# ML estimates for materials that may not exist (not first-principles results)

Q: What does ML-HSE06 + SOC give for Al0.125Ga0.875As0.5625Sb0.4375/InAs on InAs0.9375Sb0.0625(001) (remark: this method failed a lab check)?
A: The valence-band edge of Al₀.₁₂₅Ga₀.₈₇₅As₀.₅₆₂₅Sb₀.₄₃₇₅ above that of InAs is 0.42 eV.

Q: What does ML-HSE06 + SOC give for the InGaAs (In content 50%)/InAsP (P content 81.25%) interface, (001) orientation, at the in-plane lattice constant of GaAs (remark: this method failed a lab check)?
A: The valence-band edge of In₀.₅Ga₀.₅As above that of InAs₀.₁₈₇₅P₀.₈₁₂₅ is 0.32 eV.

Task: estimate the ML-HSE06 + SOC result for the SiGe (Ge content 28.125%)/Sn interface, (001) orientation, at the in-plane lattice constant of Si₀.₅Ge₀.₅ (remark: this method failed a lab check).
Answer: valence-band edge of Si₀.₇₁₈₇₅Ge₀.₂₈₁₂₅ above that of Sn -0.75 eV

Task: estimate the ML-HSE06 + SOC result for the InAs/AlGaAs (Al content 43.75%) interface, (001) orientation, at the in-plane lattice constant of InAs (remark: this method failed a lab check).
Answer: valence-band edge of InAs above that of Al₀.₄₃₇₅Ga₀.₅₆₂₅As -0.10 eV

Q: What does ML-HSE06 + SOC give for the In₀.₆₈₇₅Ga₀.₃₁₂₅As₀.₅₆₂₅Sb₀.₄₃₇₅/AlGaSb (Al content 18.75%) interface, (110) orientation, at the in-plane lattice constant of AlAs₀.₁₂₅Sb₀.₈₇₅ (remark: this method failed a lab check)?
A: The valence-band edge of In₀.₆₈₇₅Ga₀.₃₁₂₅As₀.₅₆₂₅Sb₀.₄₃₇₅ above that of Al₀.₁₈₇₅Ga₀.₈₁₂₅Sb is -0.17 eV.

Q: What does ML-HSE06 + SOC give for Zn0.25Cd0.75Se0.3125Te0.6875/Hg0.5625Cd0.4375Te on Zn0.3125Mg0.6875Te(110) (remark: this method failed a lab check)?
A: The valence-band edge of Zn₀.₂₅Cd₀.₇₅Se₀.₃₁₂₅Te₀.₆₈₇₅ above that of Hg₀.₅₆₂₅Cd₀.₄₃₇₅Te is -0.54 eV.

Q: What does ML-HSE06 + SOC give for the GaSb/InAsP (P content 75%) interface, (001) orientation, at the in-plane lattice constant of AlSb (remark: this method failed a lab check)?
A: The valence-band edge of GaSb above that of InAs₀.₂₅P₀.₇₅ is 0.68 eV.

Q: What does ML-HSE06 + SOC give for the InAs/SiGe (Ge content 53.125%) interface, (110) orientation, at the in-plane lattice constant of GaAs (remark: this method failed a lab check)?
A: The valence-band edge of InAs above that of Si₀.₄₆₈₇₅Ge₀.₅₃₁₂₅ is 0.19 eV.

Task: estimate the ML-HSE06 + SOC result for GaAs/Al0.6875Ga0.3125N on Al0.5625Ga0.4375N(10−10) (remark: this method failed a lab check).
Answer: valence-band edge of GaAs above that of Al₀.₆₈₇₅Ga₀.₃₁₂₅N 1.63 eV

Q: What does ML-HSE06 + SOC give for Si0.125Ge0.875/In0.875Al0.125P on InP(001) (remark: this method failed a lab check)?
A: The valence-band edge of Si₀.₁₂₅Ge₀.₈₇₅ above that of In₀.₈₇₅Al₀.₁₂₅P is 1.05 eV.

Q: What does ML-HSE06 + SOC give for the ZnS₀.₂₅Se₀.₅Te₀.₂₅/In₀.₂₅Al₀.₄₃₇₅Ga₀.₃₁₂₅As interface, (001) orientation, at the in-plane lattice constant of GaAs (remark: this method failed a lab check)?
A: The valence-band edge of ZnS₀.₂₅Se₀.₅Te₀.₂₅ above that of In₀.₂₅Al₀.₄₃₇₅Ga₀.₃₁₂₅As is -0.42 eV.

Task: estimate the ML-HSE06 + SOC result for In0.8125Ga0.1875As/In0.625Ga0.375As0.75Sb0.25 on InP(110) (remark: this method failed a lab check).
Answer: valence-band edge of In₀.₈₁₂₅Ga₀.₁₈₇₅As above that of In₀.₆₂₅Ga₀.₃₇₅As₀.₇₅Sb₀.₂₅ -0.28 eV

Task: estimate the ML-HSE06 + SOC result for the InAs/In₀.₃₇₅Al₀.₆₂₅As₀.₃₇₅Sb₀.₆₂₅ interface, (001) orientation, at the in-plane lattice constant of AlAs₀.₂₅Sb₀.₇₅ (remark: this method failed a lab check).
Answer: valence-band edge of InAs above that of In₀.₃₇₅Al₀.₆₂₅As₀.₃₇₅Sb₀.₆₂₅ -0.24 eV

Q: What does ML-HSE06 + SOC give for the InGaP (In content 50%)/AlGaAs (Al content 56.25%) interface, (110) orientation, at the in-plane lattice constant of Ge (remark: this method failed a lab check)?
A: The valence-band edge of In₀.₅Ga₀.₅P above that of Al₀.₅₆₂₅Ga₀.₄₃₇₅As is -0.15 eV.

Q: What does ML-HSE06 + SOC give for MgS/In0.4375Al0.125Ga0.4375As on InP(001) (remark: this method failed a lab check)?
A: The valence-band edge of MgS above that of In₀.₄₃₇₅Al₀.₁₂₅Ga₀.₄₃₇₅As is -2.16 eV.

Task: estimate the ML-HSE06 + SOC result for the GaSb/In₀.₁₈₇₅Al₀.₈₁₂₅As₀.₄₃₇₅Sb₀.₅₆₂₅ interface, (001) orientation, at the in-plane lattice constant of AlSb (remark: this method failed a lab check).
Answer: valence-band edge of GaSb above that of In₀.₁₈₇₅Al₀.₈₁₂₅As₀.₄₃₇₅Sb₀.₅₆₂₅ 0.52 eV